Estimates for ideal, clean interfaces

Within ML-predicted r2SCAN+rVV10, Cu2GeTe3(101) [Imm2]/SrZn2P2(0001) [P-3m1] (remark: this method failed a lab check: work of separation) is found to have a W_sep of 1 J/m2.
P41212 Ti5Si4(001) on Im-3m Li(100) was studied in ML-predicted r2SCAN+rVV10, where its W_sep equals 1.97 J/m2.
Within ML-predicted r2SCAN+rVV10, Au(110) [Fm-3m]/SnF3(110) [Fm-3m] (remark: this method failed a lab check: work of separation) is found to have a W_sep of 0.46 J/m2.
Sr(10-11) [P6_3/mmc]/FeB(110) [Pnma] was studied in ML-predicted r2SCAN+rVV10, where its W_sep equals 2.05 J/m2.
C2/m AlNbO4(001) on P21/m ZrSe3(101) was studied in ML-predicted r2SCAN+rVV10, where its W_sep equals 0.29 J/m2.
TiO(20-1) [C2/m]/In4Se3(010) [Pnnm] was studied in ML-predicted r2SCAN+rVV10 (remark: this method failed a lab check: work of separation), where its W_sep equals 1.19 J/m2.
NiTe2(0001) [P-3m1]/Ba2ZnAs2(110) [Ibam] was studied in ML-predicted r2SCAN+rVV10 (remark: this method failed a lab check: work of separation), where its W_sep equals 0.58 J/m2.
Within ML-predicted r2SCAN+rVV10, Nb3B2(100) [P4/mbm]/Al(100) [Fm-3m] is found to have a W_sep of 4.04 J/m2.
Within ML-predicted r2SCAN+rVV10, CaF2(110) [Fm-3m]/BaMg2As2(0001) [P-3m1] is found to have a W_sep of 1.01 J/m2.
R-3 CaSnF6(11-20) on Pbcm CaNb2O4(010) was studied in ML-predicted r2SCAN+rVV10, where its W_sep equals 2.09 J/m2.
InAs(100) [F-43m]/CaCl2(110) [Pnnm] was studied in ML-predicted r2SCAN+rVV10, where its W_sep equals 0.3 J/m2.
Pd(111) [Fm-3m]/ZrRu(111) [Pm-3m] was studied in ML-predicted r2SCAN+rVV10, where its W_sep equals 4.35 J/m2.
Within ML-predicted r2SCAN+rVV10, MgAu(111) [Pm-3m]/NaYS2(0001) [R-3m] (remark: this method failed a lab check: work of separation) is found to have a W_sep of 0.6 J/m2.
Within ML-predicted r2SCAN+rVV10, CoSi(100) [P2_13]/RbIO3(11-20) [R3m] (remark: this method failed a lab check: work of separation) is found to have a W_sep of 1.84 J/m2.
TaP(001) [I4_1md]/PtSi(100) [Pnma] was studied in ML-predicted r2SCAN+rVV10, where its W_sep equals 4.08 J/m2.
Within ML-predicted r2SCAN+rVV10, VB(010) [Cmcm]/HgCdO2(100) [C2/m] (remark: this method failed a lab check: work of separation) is found to have a W_sep of 3.21 J/m2.
Within ML-predicted r2SCAN+rVV10, Y2BiO2(001) [I4/mmm]/TaMoN(001) [P4/nmm] is found to have a W_sep of 1.72 J/m2.
Within ML-predicted r2SCAN+rVV10, MgB2(10-10) [P6/mmm]/Ti8C5(0001) [R-3m] is found to have a W_sep of 5.47 J/m2.
Within ML-predicted r2SCAN+rVV10, ScTe(10-10) [P6_3/mmc]/ScSi(010) [Cmcm] is found to have a W_sep of 0.72 J/m2.
BaNb4O6(001) [P4/mmm]/BiOF(001) [P4/nmm] was studied in ML-predicted r2SCAN+rVV10 (remark: this method failed a lab check: work of separation), where its W_sep equals 0.92 J/m2.
Within ML-predicted r2SCAN+rVV10, Cu(100) [Fm-3m]/VNi3(101) [I4/mmm] is found to have a W_sep of 4.06 J/m2.
Within ML-predicted r2SCAN+rVV10, NbB(111) [Cmcm]/TaN(100) [Fm-3m] is found to have a W_sep of 3.43 J/m2.
Fd-3m ZnCr2O4(100) on I4/mmm SnF4(001) was studied in ML-predicted r2SCAN+rVV10, where its W_sep equals 1.58 J/m2.
GaAs(110) [F-43m]/Li2Te(110) [Fm-3m] was studied in ML-predicted r2SCAN+rVV10, where its W_sep equals 0.38 J/m2.
CaIr2P2(10-10) [P3_221]/CdTe(110) [F-43m] was studied in ML-predicted r2SCAN+rVV10, where its W_sep equals 0.97 J/m2.
Within ML-predicted r2SCAN+rVV10, PdSb2(110) [Pa-3]/Ru(0001) [P6_3/mmc] is found to have a W_sep of 2.86 J/m2.
Within ML-predicted r2SCAN+rVV10, Zr2Si(001) [I4/mcm]/Ba2ZnAs2(010) [Ibam] (remark: this method failed a lab check: work of separation) is found to have a W_sep of 1.67 J/m2.
RuAl(111) [Pm-3m]/Nb3Pt(100) [Pm-3n] was studied in ML-predicted r2SCAN+rVV10, where its W_sep equals 5.48 J/m2.
Within ML-predicted r2SCAN+rVV10, B6As(10-11) [R-3m]/SrMg2N2(0001) [P-3m1] is found to have a W_sep of 1.41 J/m2.
Cmcm TaB(001) on I4/mmm ZrH2(101) was studied in ML-predicted r2SCAN+rVV10, where its W_sep equals 3.34 J/m2.
Within ML-predicted r2SCAN+rVV10, ZrO2(111) [Fm-3m]/InAs(100) [F-43m] is found to have a W_sep of 0.57 J/m2.
TiGe2(010) [Fddd]/BP(110) [F-43m] was studied in ML-predicted r2SCAN+rVV10 (remark: this method failed a lab check: work of separation), where its W_sep equals 2.24 J/m2.